Estimated by a model fitted to DFT

Within ML-estimated HSE06, the B–Na complex (B_{Ge}–Na_{i}) in alpha-quartz GeO2 (P3_121) (remark: shallow levels aren't counted) is found to have a (+/0) thermodynamic transition level above the valence band edge of 0.96 eV.

Br on S's site next to I on S's site in zinc-blende ZnS (F-43m) was studied in ML-predicted HSE06, where its association energy (positive = bound) for E_F = E_v + E_g/2 equals -0.32 eV.

Within surrogate HSE06, Fe on Al's site next to a vacancy of Al in alpha-Al2O3 (R-3c) is found to have an association energy (positive = bound) for Fe_{Al}^{-} + V_{Al}^{3-} ⇌ (Fe_{Al}–V_{Al})^{4-} of -0.97 eV.

Within ML-estimated HSE06, the Zn–C complex (Zn_{Ga}–C_{i}) in GaSb (remark: shallow levels aren't counted) is found to have a (+/-) thermodynamic transition level above the valence band edge of 0.3 eV.

Within surrogate HSE06, the Ti–Cu complex (Ti_{Si}–Cu_{i}) in 4H-CSi is found to have an association energy (positive = bound) for Ti_{Si}^{0} + Cu_{i}^{0} ⇌ (Ti_{Si}–Cu_{i})^{0} of 0.92 eV.

The Be–Si complex (Be_{Hf}–Si_{Hf}) in HfO2 (Pca2_1) was studied in estimated HSE06 (remark: shallow levels aren't counted), where its (+/0) thermodynamic transition level above the valence band edge equals 0.94 eV.

Within surrogate r2SCAN, Ru migration by the interstitial mechanism in CdTe (F-43m) (zinc-blende, charge +2) is found to have a migration barrier of 0.88 eV.

Within ML-predicted HSE06, a pair made of an Al-site vacancy and interstitial vanadium in AlN is found to have an association energy (positive = bound) for neutral pair from neutral constituents of 8.2 eV.